Surrogate-model predictions

1. Pnma GdGaO3(001) on Pnma CaSnO3(001): estimated r2SCAN+rVV10 work of separation 3.45 J/m²